ML estimates for real and hypothetical materials (not first-principles results).

1. gadolinium scandate (100) (Pnma) with a RbLuO2(10-11) (R-3m) overlayer: ML-r2SCAN+rVV10 with HSE06 band edges (remark: 4f levels left out) valence offset (film less substrate) 0.30 eV
2. potassium tetrachloroplatinate (001) (P4/mmm) with a magnesium aluminate (100) (Fd-3m) overlayer: ML-r2SCAN+rVV10 with HSE06 band edges valence offset (film less substrate) -1.81 eV